formula	symmetry	case	theory	result
MgCd$_{2}$O$_{3}$	Cmc2$_{1}$, #36	-	ML-r²SCAN	effective g$_{33}$ along the optimum direction 202 mV m/N
Zr6Sc2Pd4Ru3Pt	Fm-3m	-	ML-r²SCAN	Young's modulus E 136 GPa
LiH$_{2}$V$_{3}$O$_{9}$	Pbam, #55	-	ML-r²SCAN	Poisson's ratio (μ) 0.26
LaMgSi	P4/nmm, #129	-	ML-r²SCAN	reflectance at the dip 47 %
Pd$_{13}$Al$_{3}$	Pmm2, #25	-	ML-r²SCAN	cohesive energy per atom 4.5 eV/atom
AcScGeO$_{5}$	C2/c, #15	(010) facet, from the bulk band edges	ML-HSE	electron affinity 2.3 eV
HfCaRuIn	F-43m, #216	-	ML-r²SCAN	Debye-averaged speed of sound 2.3 km/s
CoGe$_{3}$B$_{3}$PtW$_{2}$	P4/mmm, #123	-	ML-r²SCAN	largest atomic magnetic moment 0.7 μ_B
Ca$_{2}$MgHf$_{2}$O$_{7}$	P2$_{1}$, #4	-	ML-r²SCAN shifted to the HSE06 gap	static refractive index n(0) 1.9
Ba$_{4}$CO$_{3}$	P2/c, #13	-	ML-r²SCAN	interband contribution to ε$_{2}$ at 5 eV 2.0
K(110) coating on rock salt-structured ScN(001)	-	-	ML-r²SCAN+rVV10	equilibrium interface separation d$_{eq}$ 3.1 Å
C4H8N3O3P	P21	-	ML-r²SCAN+rVV10	estimated band gap volume deformation potential 1.2 eV